Estimates from a network trained on simulations for materials that may not exist:

compound, symmetry, theory, predicted E_gap [eV]
Ag₄OF₂, "I-43d, no. 220", ML-DFT-HSE06, 0.87
K₃Li₃SiNiTe₉, "R32, no. 155", ML-G0W0 with spin-orbit coupling, 1.27
K4H4Se2O10·10H2O, P-1, ML-DFT-HSE06, 6.06
BiCu₅Ca₆LiP₅, "P-62m, no. 189", ML-DFT-HSE06, 0.11